Estimates, from a fitted model

Each compound, then its ML-estimated energy gap [eV]
Cd0.99La0.01O: 2.50
Y0.12Sc1.88O3: 6.01
CsSb(PS3)2: 2.85
Mg0.76Fe2.24O4 (Fd-3m): 1.95
Ca3As0.8Sb0.2N: 1.38
Bi0.94Sb0.06TeI (C2/m): 0.55
Ca4LuB3O10: 6.38
PrSr2Sb0.9Bi0.1Se6: 1.28
Zn0.99Zr0.01O: 3.31
Ba2Zr0.2Ti0.8S4: 1.91
K3Sb2Cl9: 2.87
P0.7V1.3O5: 2.49
Fe(BrO3)3: 2.47
Sm1.99Pr0.01Te3: 0.74
CsTaSe2O7: 4.50
BGeTe3 (R-3): 0.99
HgICl: 3.11
Te0.06Cd0.1As0.94In0.9: 0.53
Rb3Bi2Cl9: 3.02
TlAsSe3: 1.33
In0.26La0.74Ag1.75Sb5.75Se11: 0.89
Rb2ZnGe3Te7.76S0.24: 1.12
In2Bi3Se7F: 0.92
Sc12Zn3Sb2Te18: 0.55
K2Cd3SiAs4 (P-3m1): 1.11
Pb9P4S15: 2.03
Li2MnSnS4: 2.52
ErNbO4: 4.95
Cs2ZnBi2O5: 2.98
CdO0.03Te0.97 (F-43m): 1.35
CrBr0.1Cl0.9O (Pmmn): 2.40
LiBiMo2O8: 2.92